{"compound": "film of Ir (111) on Ta-terminated ε-Fe2N-structured Ta₂N (101̄1)", "method": "ML-r2SCAN+rVV10", "remark": "this method failed a lab check", "W_sep [J m-2]": 5.80}
{"compound": "Hf₂Ru", "space_group": "I4/mcm, no. 140", "system": "(112) surface", "method": "ML-GGA-PBEsol", "electron work function [eV]": 3.63}
{"compound": "Ga₄GeSb₂Te", "space_group": "I4̄2m, no. 121", "method": "ML-r2SCAN+rVV10", "κ_L (avg., isotopically pure, 300 K, r2SCAN-BTE) [W m⁻¹ K⁻¹]": 13.8}
{"compound": "single-layer WSe₂ covered by a-Si₀.₈Tm₀.₂O₁.₉", "method": "ML-r2SCAN with hybrid band edges", "remark": "a learned potential made the glass; this method failed a lab check; 4f levels left out", "electron tunneling barrier [eV]": 2.00}
{"compound": "Sc₄ZnGaAl₂", "space_group": "R3̄m, no. 166", "method": "ML-r²SCAN", "plasma energy ħω_p [eV]": 3.40}
{"compound": "Ba₂BiO₄", "space_group": "I4/mmm, no. 139", "method": "ML-r²SCAN", "incompressibility [GPa]": 97}
{"compound": "PdTaF₆", "space_group": "I4/mmm, no. 139", "system": "(001) surface, from the bulk band edges", "method": "ML-r²SCAN", "VBM depth below vacuum [eV]": 6.68}
{"compound": "amorphous Ta₂O₅/In₂O₃-doped GeO₂ (5.6 mol% Ta₂O₅ and 5.6 mol% In₂O₃)", "method": "ML-r2SCAN with HSE06's shift", "remark": "a learned potential made the glass; this method failed a lab check", "predicted Tauc gap energy E_T [eV]": 4.58}
{"compound": "Ti₃Pt in contact with AlGaN₂ (0001̄)", "method": "ML-r2SCAN with HSE06 band edges", "remark": "this method failed a lab check", "electron barrier height [eV]": 1.53}
{"compound": "BeIn₂Sb₂", "space_group": "P6₃/mmc, no. 194", "system": "(101̄4) surface", "method": "ML-r2SCAN+rVV10", "γ_surf [J m-2]": 0.59}
{"compound": "K₂VTe₃O₁₂", "space_group": "R3̄m, no. 166", "system": "Si_V defect", "method": "ML-r2SCAN with HSE06 band edges", "remark": "further charges may be stable", "ε(0/−1) − E_v [eV]": 1.66}
{"compound": "AgMg₂InTe₄", "space_group": "Pmn2₁, no. 31", "method": "ML-r²SCAN", "ion-clamped dielectric constant": 6.51}
{"compound": "fergusonite GdNbO₄ (010)/tetragonal AgGaS₂ (101)", "method": "ML-r2SCAN+rVV10 with HSE06 band edges", "remark": "4f levels left out", "valence-band offset (film minus the substrate) [eV]": -2.58}
{"compound": "Mg₂Sc₄Ag₉Ir₃", "space_group": "P4/m, no. 83", "method": "ML-r²SCAN", "incompressibility [GPa]": 113}
{"compound": "Ba₂Ag₅Al₅", "space_group": "P4̄2₁m, no. 113", "method": "ML-r²SCAN", "predicted band gap [eV]": 0.00}
{"compound": "La₃MoO₆", "space_group": "R3̄, no. 148", "system": "(112̄0) surface, from the bulk band edges", "method": "ML-r2SCAN+U", "VBM depth below vacuum [eV]": 2.95}
{"compound": "Ni2In on Ga2AsP(110)", "method": "ML-r²SCAN", "specific interface energy γ_i [J m-2]": 0.30}
{"compound": "tetragonal Cu₂ZnGeSe₄ (101)/cubic GaP (110)", "method": "ML-r2SCAN+rVV10 with HSE06 band edges", "valence-band offset (film minus the substrate) [eV]": 0.31}
{"compound": "Y₇ScMn₂N₁₀", "space_group": "P1, no. 1", "method": "ML-r²SCAN", "predicted band gap [eV]": 0.28}
{"compound": "Ca5SrPt6", "space_group": "Cmmm", "method": "ML-r²SCAN", "predicted band gap [eV]": 0.00}
{"compound": "Cs₂SiB", "space_group": "Fd3̄m, no. 227", "method": "ML-HSE", "formation enthalpy [eV atom⁻¹]": 0.12}
{"compound": "Sc₂Fe₃Sn", "space_group": "P6₃/mmc, no. 194", "method": "ML-r²SCAN", "remark": "without LO-TO splitting", "ω_max(Γ) [1/cm]": 298}
{"compound": "LaTa₂Sb", "space_group": "Ama2, no. 40", "method": "ML-r²SCAN", "predicted band gap [eV]": 0.00}
{"compound": "YAl3N4", "space_group": "P63mc", "system": "N vacancy", "method": "ML-r2SCAN with HSE06 band edges", "remark": "further charges may be stable", "ε(+1/0) − E_v [eV]": 3.00}
{"compound": "Ag6AlSb", "space_group": "P4/mmm", "method": "ML-GGA-PBEsol", "formation enthalpy [eV atom⁻¹]": 0.00}
{"compound": "Tm₂GaSi₂", "space_group": "P4/mbm, no. 127", "system": "(110) surface", "method": "ML-r²SCAN", "γ_surf [J m-2]": 1.20}
{"compound": "β-(AlₓGa₁₋ₓ)₂O₃ (x = 0.625)–β-(AlₓIn₁₋ₓ)₂O₃ (x = 0.75) heterointerface on a (001) β-Al₀.₇₅Ga₁.₂₅O₃ substrate", "method": "an ML model of a dielectric-dependent hybrid+SOC", "remark": "this method failed a lab check", "conduction-band offset (second layer minus the first layer) [eV]": -0.40}
{"compound": "Rh₃PtBi₄", "space_group": "Cm, no. 8", "system": "(010) surface", "method": "ML-r²SCAN", "γ_surf [J m-2]": 0.79}
{"compound": "a-Te₄₂S₃₂Ge₂₆", "method": "ML-r2SCAN+rVV10", "remark": "a learned potential made the glass", "density ρ [g/cm³]": 4.34}
{"compound": "La₃SbS₆", "space_group": "P2₁, no. 4", "system": "(001) surface", "method": "ML-r2SCAN+rVV10", "VBM depth below vacuum [eV]": 5.50}
{"compound": "Pd5Te3", "space_group": "C2221", "system": "(110) surface", "method": "ML-r2SCAN+rVV10", "electron work function [eV]": 4.84}
{"compound": "cubic SnTe (111)/cubic GaAs (111)B", "method": "ML-r2SCAN+rVV10 with HSE06 band edges", "valence-band offset (film minus the substrate) [eV]": 0.22}